Values estimated by a neural network (not simulated directly).

* AgSbSe2 (P4/mmm): ML-r2SCAN+rVV10 universal anisotropic index 1.82
* Mg2Ge (#225): ML-r²SCAN universal anisotropic index 0.051